# Predictions of a model fitted to DFT for known or invented materials (not simulated directly)

1. NbAg$_3$Te$_4$ (space group P$\bar{4}$3m), niobium on the silver site, in the growth that favours it most: ML-r2SCAN+rVV10 with HSE06 band edges (remark: further charges may be stable) formation energy E$_f$ of the defect with charge -1 for a Fermi level at the top of the valence band 3.44 eV
2. Ga$_4$HgSb$_4$Te (space group R3m), mercury vacancy, in the growth that favours it most: ML-r2SCAN+rVV10 with HSE06 band edges (remark: further charges may be stable) formation energy E$_f$ of the defect with charge -1 for a Fermi level at the top of the valence band 1.16 eV
3. MgTiO$_3$ (magnesium titanate) (space group R3c), substitutional chlorine impurity at the oxygen site, in the growth that favours it most: ML-r2SCAN with HSE06 band edges (remark: further charges may be stable) formation energy E$_f$ of the defect with charge -1 for a Fermi level at the top of the valence band 7.87 eV
4. AlIn$_3$N$_4$ (space group Cm), indium vacancy, in the growth that favours it most: ML-r2SCAN with HSE06 band edges (remark: further charges may be stable) formation energy E$_f$ of the defect with charge -1 for a Fermi level at the top of the valence band 6.92 eV
5. Mn$_2$HgS$_3$ (space group Fdd2), mercury vacancy, in the growth that favours it most: ML-r2SCAN with HSE06 band edges (remark: further charges may be stable) formation energy E$_f$ of the defect with charge -1 for a Fermi level at the top of the valence band 2.55 eV
6. half-Heusler RhZrSb, substitutional silicon impurity at the antimony site, in the growth that favours it most: ML-r2SCAN with HSE06 band edges (remark: further charges may be stable) formation energy E$_f$ of the defect with charge -1 for a Fermi level at the top of the valence band 1.33 eV
7. YSbO$_4$ (space group P2$_1$/c), substitutional indium impurity at the yttrium site, in the growth that favours it most: ML-r2SCAN with HSE06 band edges (remark: further charges may be stable) formation energy E$_f$ of the defect with charge -1 for a Fermi level at the top of the valence band 4.85 eV
8. CdAg$_2$SiTe$_4$ (space group I$\bar{4}$2m), silver on the cadmium site, in the growth that favours it most: ML-r2SCAN+rVV10 with HSE06 band edges (remark: further charges may be stable) formation energy E$_f$ of the defect with charge -1 for a Fermi level at the top of the valence band 0.49 eV
9. ZnDy$_2$S$_4$ (space group Pnma), substitutional fluorine impurity at the sulfur site, in the growth that favours it most: ML-r2SCAN with HSE06 band edges (remark: further charges may be stable) formation energy E$_f$ of the defect with charge -1 for a Fermi level at the top of the valence band 4.95 eV
10. KBSe2 (space group I-42d), K vacancy, in the growth that favours it most: ML-r2SCAN with HSE06 band edges (remark: further charges may be stable) formation energy E$_f$ of the defect with charge -1 for a Fermi level at the top of the valence band 1.11 eV
11. SnSe$_2$ (tin diselenide) (space group P4bm), tin on the selenium site, in the growth that favours it most: ML-r2SCAN+rVV10 with HSE06 band edges (remark: further charges may be stable) formation energy E$_f$ of the defect with charge -1 for a Fermi level at the top of the valence band 2.86 eV
12. DyMoO4H (space group P-1), H on O's site, in the growth that favours it most: ML-r2SCAN with HSE06 band edges (remark: further charges may be stable) formation energy E$_f$ of the defect with charge -1 for a Fermi level at the top of the valence band 5.95 eV
13. NbCa$_2$N$_3$ (space group C2/c), substitutional scandium impurity at the calcium site, in the growth that favours it most: ML-r2SCAN with HSE06 band edges (remark: further charges may be stable) formation energy E$_f$ of the defect with charge -1 for a Fermi level at the top of the valence band 3.58 eV
14. Ag2SiSe3 (space group P21/c), Cl on Se's site, in the growth that favours it most: ML-r2SCAN with HSE06 band edges (remark: further charges may be stable) formation energy E$_f$ of the defect with charge -1 for a Fermi level at the top of the valence band 2.73 eV
15. Ga4SiC4 (space group P63mc), C on Si's site, in the growth that favours it most: ML-r2SCAN with HSE06 band edges (remark: further charges may be stable) formation energy E$_f$ of the defect with charge -1 for a Fermi level at the top of the valence band 5.97 eV
16. MgMoO$_4$ (magnesium molybdate) (space group P2/c), substitutional lithium impurity at the magnesium site, in the growth that favours it most: ML-r2SCAN with HSE06 band edges (remark: further charges may be stable) formation energy E$_f$ of the defect with charge -1 for a Fermi level at the top of the valence band 2.95 eV
17. La2Si2O7 (space group C2/m), interstitial H, in the growth that favours it most: ML-r2SCAN with HSE06 band edges (remark: further charges may be stable) formation energy E$_f$ of the defect with charge -1 for a Fermi level at the top of the valence band 5.89 eV
18. ZnIn2Se4 (space group I-4), Se vacancy, in the growth that favours it most: ML-r2SCAN with HSE06 band edges (remark: further charges may be stable) formation energy E$_f$ of the defect with charge -1 for a Fermi level at the top of the valence band 3.50 eV
19. stannite ZnAg$_2$GeS$_4$, substitutional nickel impurity at the germanium site, in the growth that favours it most: ML-r2SCAN with HSE06 band edges (remark: further charges may be stable) formation energy E$_f$ of the defect with charge -1 for a Fermi level at the top of the valence band 2.26 eV
20. Sr3Al3As5 (space group R-3c), P on As's site, in the growth that favours it most: ML-r2SCAN+rVV10 with HSE06 band edges (remark: further charges may be stable) formation energy E$_f$ of the defect with charge -1 for a Fermi level at the top of the valence band 2.45 eV
21. Ru$_3$GeO$_8$ (space group C222), ruthenium vacancy, in the growth that favours it most: ML-r2SCAN with HSE06 band edges (remark: further charges may be stable) formation energy E$_f$ of the defect with charge -1 for a Fermi level at the top of the valence band 4.75 eV
22. P2Te3 (space group C2/m), N on Te's site, in the growth that favours it most: ML-r2SCAN+rVV10 with HSE06 band edges (remark: further charges may be stable) formation energy E$_f$ of the defect with charge -1 for a Fermi level at the top of the valence band 2.81 eV
23. Sr$_3$SiO (space group Pnma), substitutional lithium impurity at the strontium site, in the growth that favours it most: ML-r2SCAN+rVV10 with HSE06 band edges (remark: further charges may be stable) formation energy E$_f$ of the defect with charge -1 for a Fermi level at the top of the valence band 0.97 eV
24. LaYO$_3$ (lanthanum yttrium oxide) (space group Pnma), yttrium vacancy, in the growth that favours it most: ML-r2SCAN with HSE06 band edges (remark: further charges may be stable) formation energy E$_f$ of the defect with charge -1 for a Fermi level at the top of the valence band 6.44 eV